Predictions of a model fitted to DFT for known or invented materials (not first-principles results).

| Crystal | Space group | Theory | Net magnetic moment [μB/atom] |
|---|---|---|---|
| tetragonal ordered ThMg$_{0.5}$Zn$_{0.5}$PN | P$\bar{4}$m2, #115 | ML-r2SCANh | 0.000 |
| SrCoCl4 | I41/a | ML-r2SCAN+U+rVV10 | 0.000 |
| Ca2Ru3Cu | P63/mmc | ML-r2SCAN | 0.124 |
| trigonal GaInPtCa$_{2}$As$_{3}$ | P$\bar{3}$m1, #164 | ML-r2SCAN+rVV10 | 0.000 |